A machine-learned model estimated all of the following values to approximate the stated functional; they are not calculations or measurements. Some random noise has been added.

The short answer is that the ML-predicted DFT-HSE06 binding energy (positive if they attract) (between neutral defects) for a Ge_B-V_N pair in c-BN is about 4.3 eV.
Here the association energy (positive means attraction) for neutral pair from neutral constituents for Ba on Zr's site next to Co on Zr's site in monoclinic ZrO2 (P21/c) is given by ML-predicted DFT-HSE06 as 0.4 eV.
The entry for a pair made of a N atom occupying a Ge lattice site and the Pd interstitial in zinc-blende Si₀.₅Ge₀.₅ (modeled as an ordered alloy) records the ML-predicted DFT-HSE06 Eb for neutral pair from neutral constituents (energy cost of separating the pair) as 1.1 eV.
Property: binding energy Eb for neutral pair from neutral constituents (energy released on pairing); system: H on O's site next to Nb on N's site in Si2N2O (Cmc21); ML-predicted DFT-HSE06 value: about 0.85 eV.
Property: relaxed work of separation; system: rock salt-structured tantalum nitride (001) covered first with C at 0.81 monolayer coverage and then with silver(111) (remark: this method has passed no lab check, and failed one on pairs that react); ML-predicted r²SCAN+rVV10 value: 2.0 J m⁻².
The predicted pairing energy (isolated neutral defects minus neutral pair, positive if bound) for a pair of adjacent defects in tungsten disulfide monolayer comprising the Nb adatom and an extra H atom on the monolayer, using ML-predicted DFT-HSE06, is about 1.6 eV.
ML-predicted DFT-r2SCAN dopant segregation energy for a substitutional Ga atom at the boundary between silicon(110) and a film of erbium monosilicide (CrB type) (remark: an idealized interface): -0.4 eV.
The ML-predicted DFT-HSE06 number for the binding energy E_b (neutral pair from neutral constituents, positive means attraction) of Nb on Si's site next to interstitial Na in zinc-blende SiGe (F-43m, an ordered alloy) is 1.2 eV.
For interstitial Sc at the junction of Ir₂Si and SiGe(110) (remark: an idealized interface), we find the ML-predicted DFT-r2SCAN interface segregation energy to be -2.6 eV.
The table lists the ML-predicted DFT-HSE06 interstitial-to-cluster binding energy for the Zr_i defect trapped by the S2V cluster in α-germanium (remark: all defects neutral) as 3.2 eV.
For an overlayer of beryllium(0001) on nickel disilicide (110) with 11.0 atoms/nm² of Cl at the buried interface (remark: not checked against measurements), the impurity-modified work of separation expected from ML-predicted DFT-r2SCAN is 0.4 J m⁻².
Note on cobalt aluminide (110)/lithium aluminate (100) with H at 0.61 monolayer coverage between film and substrate (remark: not checked against measurements): work of adhesion (energy per area to part the interface into relaxed surfaces, leaving the impurity where the energy is lower) with ML-predicted DFT-r2SCAN is about 0.20 J m⁻².
Using ML-predicted DFT-r2SCAN, we find that the energy of segregation (dopant at the optimal interface site minus dopant in the semiconductor) for the Li interstitial at the interface between lanthanum oxide and germanium(100) (remark: an idealized interface; a learned potential made the glass) is -2.21 eV.
